Rough figures, taken from calculations and perturbed at random

formula; symmetry; system; method; remark; result
beta-Ga2O3; C2/m; nearest-neighbour configuration of Zn at a site normally held by Ga and substitutional Sn on the Ga site; approximate HSE06; -; binding energy (positive if they attract) (between neutral defects) 3.72 eV
monoclinic HfO2; -; Sn_Hf-Ti_Hf pair; approximate HSE06; -; binding energy (attraction positive) for Sn_Hf(0) + Ti_Hf(-1) → Sn_Hf–Ti_Hf(-1) -0.36 eV
CuAu-type InGaAs2; -; nearest-neighbor pair of the Ga vacancy and Zn in place of one Ga atom, an ordered alloy; approximate HSE06; "Zn_Ga–v_Ga(-1) can rearrange into a lower defect; Zn_Ga–v_Ga can rearrange into a lower defect; v_Ga can rearrange into a lower defect"; binding energy for all-neutral constituents -0.21 eV
4H-SiC; -; B substituting for Si paired with Sc at a site normally held by Si at nearest-neighbour distance; approximate HSE06; -; binding energy evaluated at the conduction band's bottom -0.57 eV
diamond; -; complex of Be replacing a C atom and a vacancy on the C site; approximate HSE06; -; binding energy (attraction positive) for Be_C(0) + v_C(+1) → Be_C–v_C(+1) 4.33 eV
zinc-blende SiGe; F-43m; complex of P on the Si site and an extra, interstitial H atom, an ordered alloy; approximate HSE06; P_Si(+1) can rearrange into a lower defect; binding energy (positive if they attract) (between neutral defects) 1.42 eV
silicon; -; Te_Si-N_i complex; approximate HSE06; -; binding energy (positive if they attract) (between neutral defects) 1.4 eV
α-quartz SiO2; -; first-neighbour pair formed by the Mg-on-Si substitution and the Hf-on-Si substitution; approximate HSE06; -; binding energy (positive if they attract) (Hf_Si(0) + Mg_Si(-2) → Hf_Si–Mg_Si(-2)) -0.56 eV
zinc-blende CdTe; F-43m; V_Te vacancy paired with a H_i interstitial; approximate HSE06; -; binding energy of the complex formed via v_Te(0) + H_i(+1) → v_Te–H_i(+1) 1.71 eV
wurtzite GaN; -; complex of substitutional As on the N sublattice and a N vacancy; approximate HSE06; -; binding energy with pair and constituents neutral 1.4 eV
monoclinic ZrO2; -; extra O atom between lattice sites directly beside substitutional Nb on the Zr site; approximate HSE06; -; fixed-charge binding energy for Nb_Zr(0) + O_i(-2) → Nb_Zr–O_i(-2) 0.27 eV
InGaZnO4; P2/m; nearest-neighbor pair of a missing O atom and Al substituting for Zn, an ordered alloy; approximate HSE06; -; Fermi-level-dependent binding energy at the valence band's top -0.66 eV
wurtzite ZnO; P63mc; Cu atom occupying a Zn site paired with a Na atom occupying a Zn site; approximate HSE06; a level of Na_Zn may be missing; reaction energy gain for Cu_Zn(+1) + Na_Zn(-1) → Cu_Zn–Na_Zn(0) 0.37 eV
hafnon, HfSiO4; -; nearest-neighbour configuration of a vacancy on the Hf sublattice and the F-on-O substitution; approximate HSE06; the host may rearrange around F_O–v_Hf(+1); binding energy (positive if they attract) (F_O(+1) + v_Hf(0) → F_O–v_Hf(+1)) 1.06 eV
wurtzite AlN; -; C on N's site next to Hf on Al's site; approximate HSE06; -; binding energy for C_N(0) + Hf_Al(+1) → C_N–Hf_Al(+1) 0.12 eV
MgO; Fm-3m; substitutional Na on the Mg sublattice next to a missing O atom; approximate HSE06; -; complex binding energy with E_F at the valence band's top 1.25 eV
β-Si3N4; P63/m; Ge on Si's site next to a vacancy of Si; approximate HSE06; "Ge_Si–v_Si can rearrange into a lower defect; v_Si can rearrange into a lower defect"; pair binding energy at total charge -2 0.13 eV